Approximate values: calculated results with some random noise added.

The approximate r2SCAN meta-GGA functional places the E_rel (lowest found at r = 4.92 Å, q = -4, zero at the nearest pair) for a defect pair of hafnium-site barium and oxygen-site carbon in monoclinic hafnium oxide (P21/c, #14) at -1.20 eV.
In the case of Al_Si at the a-Mo0.33Si0.67/Si contact (plane 4, site 1, 4 Si neighbours, sample 1), the ΔSBH for electrons from approximate HSE06 + SOC is 0.71 eV.
Question: For a defect pair of oxygen-site fluorine and indium-site zinc in bixbyite indium oxide, what is the E_rel (lowest found at r = 4.34 Å, q = 0, zero at the nearest pair) in approximate r2SCAN meta-GGA? Answer: about 0.64 eV.
[approximate HSE06 hybrid DFT] The (0/1+) thermodynamic transition level below the conduction band edge for a defect pair of boron-site carbon and nitrogen-site oxygen in boron nitride (BN) (F-43m, #216) is 1.23 eV.
Using approximate dielectric-dependent hybrid + SOC, we find that the conduction-band edge of La0.5Y0.5Al0.25Sc0.75O3 above that of Ba0.5Ca0.5TiO3 for a Ba0.5Ca0.5TiO3/La0.5Y0.5Al0.25Sc0.75O3 heterostructure, (001) orientation, at the in-plane lattice constant of SrTiO3 (remark: this method failed a lab check: barrier for electrons) is about 3.25 eV.
For C on Al's site next to Zn on Al's site in alpha-Al2O3 (R-3c), the association energy (positive means attraction) for C_Al^•• + Zn_Al^• -> (C_Al-Zn_Al)^••• at the approximate PBE0 level of theory is 0.40 eV.
In the case of the Cu Σ11(113) grain boundary with S substituted at the tight site, the average segregation energy per defect from approximate r2SCAN (Ansatz, on a learned potential's structure, mesh ang: 32) is -0.20 eV.
